Machine-learning estimates for possibly hypothetical materials (not simulated directly).

## cubic CdS(110)/SiC(100) (F4̄3m) junction
ML-r²SCAN+rVV10 results
shortest distance across: 1.96 Å

## Mg₃Ta₂N₄ (No. 10)
ML-DFT (r2SCAN) results
cohesive energy with spin-orbit coupling: 5.56 eV/atom